Surrogate-model predictions

ML-predicted HSE06 gives an empty Hf lattice site in the first coordination shell of Al on the Hf sublattice in monoclinic HfO2 (remark: shallow levels aren't counted) a E_C − ε(-1/-3) of 3.64 eV. ML-estimated HSE06 predicts that the nearest-neighbour pair of the Ag_Sn substitutional defect and Mg occupying one Sn site in alpha-SnO (remark: shallow levels aren't counted) has a E_C − ε(0/-1) of 0.43 eV.